compound & space group & case & theory & remark & result \\
\hline
Sc₈C₃P₄ & #166 & - & ML-HSE06 hybrid DFT & - & predicted energy gap 0.0 eV \\
CuCd₂O₄ & #74 & (110) facet & ML-r2SCAN meta-GGA & - & ionization energy 5.4 eV \\
Cu₈Se & #139 & - & ML-r2SCAN+rVV10 & - & bulk modulus B_0 145 GPa \\
amorphous SnW (atomic ratio Sn:W = 68:32, mass density 2.291 g cm⁻³) & - & - & ML-r2SCAN+rVV10 & a learned potential made the glass & formation energy relative to the pure elements 0.4 eV/atom \\
In₂CuSiNi₂S₈ & #65 & - & ML-r2SCAN+rVV10 & - & E_form -0.6 eV/atom \\
amorphous GeSiAsSeS (atomic ratio Ge:Si:As:Se:S = 12:7:17:25:39) & - & - & ML-r2SCAN+D3 & a learned potential made the glass & predicted gap without tail states 2.1 eV \\
Ba3SnSeS3 & R3m & - & ML-r2SCAN+rVV10 & - & bulk modulus B_0 37 GPa \\
amorphous Si₀.₆Mg₀.₄O₁.₆/4H-SiC & - & - & ML-r2SCAN with hybrid band edges & a learned potential made the glass; this method failed a lab check & ΔE_c (insulator relative to the semiconductor) 2.1 eV \\